Machine-learning estimates (not simulated directly)

compound & space group & theory & interband ε2 (3 eV) \\
\hline
hexagonal SiCo$_{3}$ & P$\bar{6}$m2, #187 & ML-DFT (r2SCAN) & 13.4 \\
rhombohedral Mg$_{6}$PtAu & R$\bar{3}$m, #166 & ML-DFT (r2SCAN) & 8.0 \\
orthorhombic Ba$_{8}$Nb$_{3}$AlAg$_{2}$Pd$_{6}$ & Pmm2, #25 & ML-DFT (r2SCAN) & 9.6 \\
Ag7Zr5 & C2/m & ML-DFT (r2SCAN) & 11.1 \\
trigonal Mn$_{5}$Ga$_{10}$Ge$_{12}$B$_{8}$ & P$\bar{3}$m1, #164 & ML-DFT (r2SCAN) & 21.1 \\
VMn & Pmma & ML-DFT (r2SCAN) & 22.3 \\
orthorhombic Cu$_{6}$Zn$_{5}$In & Cmmm, #65 & ML-DFT (r2SCAN) & 16.0 \\
Rh4Ga3Sb & Pm & ML-DFT (r2SCAN) & 11.9 \\
tetragonal LaH$_{5}$Fe$_{4}$ & P4/mmm, #123 & ML-DFT (r2SCAN) & 10.6 \\
tetragonal AlZnCo$_{2}$Ge$_{6}$Pt$_{6}$ & P4/mmm, #123 & ML-DFT (r2SCAN) & 14.9 \\
cubic Ba$_{2}$BiGaO$_{6}$ & Fm$\bar{3}$m, #225 & ML-DFT (r2SCAN) & 1.64 \\
tetragonal Cu$_{5}$Bi & I4/mcm, #140 & ML-DFT (r2SCAN) & 11.2 \\
Ti6Sn2As & P-62m & ML-DFT (r2SCAN) & 15.7 \\
tetragonal BaMg$_{2}$PtSn & I4mm, #107 & ML-DFT (r2SCAN) & 9.2 \\
tetragonal Sr$_{4}$InGa$_{8}$Ag$_{5}$Pd$_{2}$ & P4mm, #99 & ML-DFT (r2SCAN) & 5.58 \\
orthorhombic BaAlGa$_{2}$ & Cmcm, #63 & ML-DFT (r2SCAN) & 16.7 \\
rhombohedral NiSnTi & R$\bar{3}$m, #166 & ML-r2SCAN+rVV10 & 18.9 \\
tetragonal In$_{9}$Ag$_{2}$Sb$_{2}$Rh$_{7}$ & P4/mmm, #123 & ML-DFT (r2SCAN) & 12.0 \\
orthorhombic Al$_{3}$Ga$_{10}$Sn$_{2}$Ir$_{5}$ & Fmm2, #42 & ML-DFT (r2SCAN) & 18.6 \\
orthorhombic TiV$_{2}$Si$_{4}$ & Immm, #71 & ML-DFT (r2SCAN) & 15.4 \\
Y7Ga3Ir3Ru2Pt & P2 & ML-DFT (r2SCAN) & 13.9 \\
tetragonal Sr$_{4}$NiGa$_{3}$ & P$\bar{4}$2m, #111 & ML-DFT (r2SCAN) & 6.42 \\
tetragonal Ba$_{13}$La$_{14}$Ga$_{7}$AgPt$_{2}$ & P4mm, #99 & ML-DFT (r2SCAN) & 7.65 \\
VZnCo₂Ni₃Pt₃ & P6̄m2, no. 187 & ML-DFT (r2SCAN) & 16.8 \\
monoclinic Ta$_{2}$W$_{3}$C$_{4}$ & C2/m, #12 & ML-DFT (r2SCAN) & 16.1 \\
cubic Rh$_{2}$CrSb & Fm$\bar{3}$m, #225 & ML-DFT (r2SCAN) & 14.7 \\
tetragonal MoPt$_{6}$Mg & P4/mmm, #123 & ML-DFT (r2SCAN) & 21.5 \\
IrCuGa2 & Fm-3m & ML-DFT (r2SCAN) & 12.1 \\
rhombohedral LaAgCuAl & R3m, #160 & ML-DFT (r2SCAN) & 7.63 \\
rhombohedral Sr$_{2}$Ni$_{6}$Bi$_{2}$N$_{3}$ & R3m, #160 & ML-r2SCAN+rVV10 & 9.8 \\
tetragonal ScRu$_{4}$In$_{3}$ & I4/mmm, #139 & ML-DFT (r2SCAN) & 14.1 \\
tetragonal Rb$_{4}$Ag$_{3}$F$_{10}$ & I4/mmm, #139 & ML-DFT (r2SCAN) & 0.193 \\